Estimated by a model fitted to DFT

| crystal | theory | remark | result |
|---|---|---|---|
| Ta₄AlC₃(0001) [P6₃/mmc] deposited on InSe(0001) [R3m] | ML-estimated r²SCAN+rVV10 | this method failed a lab check: work of separation | separation work 1.57 J/m² |
| SrSi₆N₈(100) [Imm2] deposited on Ca₂Sn(100) [Pnma] | ML-estimated r²SCAN+rVV10 | - | separation work 1.91 J/m² |
| HoTl(111) [Pm-3m] deposited on Ni₃C(10-14) [R-3c] | ML-estimated r²SCAN+rVV10 | - | separation work 3.5 J/m² |
| TiSb₂(101) [I4/mcm] deposited on Te₂SO₇(010) [Pmn2₁] | ML-estimated r²SCAN+rVV10 | this method failed a lab check: work of separation | separation work 0.46 J/m² |
| Ni₃P(100) [I-4] deposited on NaI(100) [Fm-3m] | ML-estimated r²SCAN+rVV10 | this method failed a lab check: work of separation | separation work 0.88 J/m² |
| Au(110) [Fm-3m] deposited on Ga₂O₃(100) [C2/m] | ML-estimated r²SCAN+rVV10 | this method failed a lab check: work of separation | separation work 0.75 J/m² |
| RbNdO₂(10-14) [R-3m] deposited on PbSe(110) [Fm-3m] | ML-estimated r²SCAN+rVV10 | - | separation work 0.58 J/m² |
| Ta₃Al₂C(110) [P4₁32] deposited on KI(110) [Fm-3m] | ML-estimated r²SCAN+rVV10 | this method failed a lab check: work of separation | separation work 0.75 J/m² |
| Al(001) deposited on Ga₂O₃(11−20) (corundum type) | ML-estimated r²SCAN+rVV10 | this method failed a lab check: a work of adhesion's change between two substrates | ideal work of separation (W_sep) 2.23 J/m² |
| Bi(0001) deposited on W5Si3-structured Mo₅Si₃(101) | ML-estimated r²SCAN+rVV10 | this method has passed no lab check, and failed one on pairs that react | ideal work of separation (W_sep) 1.75 J/m² |
| YCu₅(0001) [P6/mmm] deposited on CdSe(100) [F-43m] | ML-estimated r²SCAN+rVV10 | this method failed a lab check: work of separation | separation work 1.99 J/m² |
| Mg(0001) [P6₃/mmc] deposited on Li₃Sb(111) [Fm-3m] | ML-estimated r²SCAN+rVV10 | this method failed a lab check: work of separation | separation work 0.61 J/m² |
| Ta₂N(0001) [P-31m] deposited on LaMg₃(111) [Fm-3m] | ML-estimated r²SCAN+rVV10 | - | separation work 3.18 J/m² |
| PdGe(011) [Pnma] deposited on Cr(100) [Im-3m] | ML-estimated r²SCAN+rVV10 | - | separation work 2.64 J/m² |
| Rh(110) [Fm-3m] deposited on NbAs₂(20-1) [C2/m] | ML-estimated r²SCAN+rVV10 | - | separation work 3.8 J/m² |
| Pt(001) deposited on YB-terminated aluminium diboride-structured YB₂(11−21) | ML-estimated r²SCAN+rVV10 | this method has passed no lab check, and failed one on pairs that react | ideal work of separation (W_sep) 4.65 J/m² |
| AuSn(10-11) [P6₃/mmc] deposited on Ti₃O(0001) [P-31c] | ML-estimated r²SCAN+rVV10 | - | separation work 3.24 J/m² |
| WB₂(0001) [P6₃/mmc] deposited on HfB₁₂(100) [Fm-3m] | ML-estimated r²SCAN+rVV10 | - | separation work 5.82 J/m² |
| BaTe₃(101) [P-42₁m] deposited on BaMg₂Sb₂(0001) [P-3m1] | ML-estimated r²SCAN+rVV10 | - | separation work 0.64 J/m² |
| P63/mmc NbSe2(0001) on Pmmn Ag3Sn(001) | ML-estimated r²SCAN+rVV10 | - | separation work 0.86 J/m² |
| CsHgF₃(100) [Pm-3m] deposited on Ca₃PN(100) [Pm-3m] | ML-estimated r²SCAN+rVV10 | - | separation work 3.38 J/m² |
| Zn(0001) [P6₃/mmc] deposited on NbN(10-11) [P-6m2] | ML-estimated r²SCAN+rVV10 | - | separation work 2.57 J/m² |
| Gd₂BiO₂(101) [I4/mmm] deposited on Ti₅Te₄(110) [I4/m] | ML-estimated r²SCAN+rVV10 | - | separation work 1.33 J/m² |
| AlGaAs₂(112) [P-4m2] [zincblende (110)] deposited on CdS(100) [F-43m] | ML-estimated r²SCAN+rVV10 | - | separation work 0.79 J/m² |